At the ML-r2SCAN level, the (100) face of AcS (space group Fm-3m) shows an adsorption energy of OOH by r2SCAN of 1.7 eV.

At the ML-RPBE level, the (0001) face of Fe3In (space group P6_3/mmc) shows an adsorption energy of CO by RPBE of -1.4 eV.

At the ML model of the study of adsorption in HSE06 (starting from r2SCAN's structures) level, the (20-1) face of Cd2Se2O7 (space group Cm) shows an adsorption energy of H2O by HSE06 of -0.8 eV.

At the ML-RPBE level, the (001) face of Bi2Pb2MnPd3 (space group Cm) shows an adsorption energy of O by RPBE of 1.0 eV.

According to an ML model of the study of adsorption in HSE06+D4 (starting from r2SCAN's structures), the (100) surface of Ni3Zn6InSn2Sb6 (space group Cmcm) has an adsorption energy of Cl by HSE06+D4 of -1.0 eV.

According to ML-BEEF-vdW, on RPBE's structures, the (111) face of C17H8Br2O3 (space group C2/c) has an adsorption energy of O by BEEF-vdW of 1.9 eV.

According to an ML model of the study of adsorption in HSE06 (starting from r2SCAN's structures), the (132) face of Mg2Sc3 (space group Cmcm) has an adsorption energy of CO by HSE06 of -3.3 eV.

According to ML-RPBE, the (100) face of CuCr3 (space group Pm-3n) has an adsorption energy of H by RPBE of -0.7 eV.

At the ML-RPBE level, the (11-22) face of Er2SbI2 (space group P-3m1) shows an adsorption energy of OOH by RPBE of 2.4 eV.

According to an ML model of the study of adsorption in HSE06 (starting from r2SCAN's structures), the (11-20) face of HfTiO3 (space group R3c) has an adsorption energy of H by HSE06 of -0.8 eV.

According to ML-r2SCAN, the (010) face of Nb2CrTi3 (space group Cmmm) has an adsorption energy of H by r2SCAN of -1.1 eV.

At the ML model of the study of adsorption in HSE06+D4 (starting from r2SCAN's structures) level, the (11-21) face of HfO (space group P-62m) shows an adsorption energy of H by HSE06+D4 of -1.2 eV.

According to ML-RPBE, the (221) face of Ni4BaAs2 (space group Cmmm) has an adsorption energy of CO by RPBE of -1.5 eV.

At the ML model of the study of adsorption in HSE06 (starting from r2SCAN's structures) level, the (001) face of Ni9Co2O13 (space group Cm) shows an adsorption energy of H by HSE06 of -1.7 eV.

According to an ML model of the study of adsorption in HSE06+D4 (starting from r2SCAN's structures), the (001) surface of HfZnPt2 (space group Pmmn) has an adsorption energy of CO by HSE06+D4 of -1.1 eV.

According to ML-r2SCAN, the (20-1) face of Co5Hf5Sb2 (space group C2/m) has an adsorption energy of H by r2SCAN of -1.1 eV.

At the ML-RPBE level, the (010) face of GaFeSc (space group Amm2) shows an adsorption energy of S by RPBE of -2.7 eV.

According to ML-RPBE, the (10-10) face of Al3LuC3 (space group P6_3/mmc) has an adsorption energy of N by RPBE of 0.1 eV.

At the ML model of the study of adsorption in HSE06+D4 (starting from r2SCAN's structures) level, the (10-11) face of Be3SrO4 (space group P-62c) shows an adsorption energy of F by HSE06+D4 of -0.3 eV.

At the ML-r2SCAN level, the (11-21) face of SnCoSc (space group P-62m) shows an adsorption energy of CO by r2SCAN of -2.4 eV.

At the ML-RPBE level, the (010) surface of CsCo2Se3 (space group Cmcm) shows an adsorption energy of H by RPBE of 0.7 eV.

At the ML model of the study of adsorption in HSE06+D4 (starting from r2SCAN's structures) level, the (001) face of WNb3 (space group Cmmm) shows an adsorption energy of CO by HSE06+D4 of -3.1 eV.

At the ML-RPBE level, the (100) surface of ZrNi28Ge35AsRh (space group P1) shows an adsorption energy of H by RPBE of -0.1 eV.

At the ML model of the study of adsorption in HSE06 (starting from r2SCAN+rVV10's structures) level, the (001) face of Zn2RhBa6 (space group P2_1/c) shows an adsorption energy of CO by HSE06 of -1.2 eV.

According to ML-RPBE, the (0001) face of Ni2BiTe2 (space group P6_3/mmc) has an adsorption energy of CO by RPBE of 0.0 eV.

According to an ML model of the study of adsorption in HSE06+D4 (starting from r2SCAN+rVV10's structures), the (100) face of Ga10AuLa2 (space group I4/mmm) has an adsorption energy of H by HSE06+D4 of -0.3 eV.

At the ML-r2SCAN level, the (010) surface of Ag2GeSe2S (space group Imm2) shows an adsorption energy of F by r2SCAN of 0.6 eV.

According to ML-RPBE, the (201) face of InGa2Th2 (space group P4/mbm) has an adsorption energy of COOH by RPBE of -1.6 eV.

At the ML model of the study of adsorption in HSE06+D4 (starting from r2SCAN's structures) level, the (010) surface of GaRhB (space group Cmcm) shows an adsorption energy of CH3 by HSE06+D4 of 0.3 eV.

According to an ML model of the study of adsorption in HSE06+D4 (starting from r2SCAN's structures), the (103) face of Ga4Rh3Fe (space group P4/mmm) has an adsorption energy of CO by HSE06+D4 of -2.0 eV.

According to ML-RPBE, the (10-10) face of Tc3Y2P (space group P6_3/mmc) has an adsorption energy of H by RPBE of -0.9 eV.

According to ML-r2SCAN, the (010) face of MnYKSe3 (space group Cmcm) has an adsorption energy of H2O by r2SCAN of -0.6 eV.